{"compound": "AlSb(001) covered by Ti3Au", "method": "ML-r2SCAN", "interface energy [J/m²]": 0.6}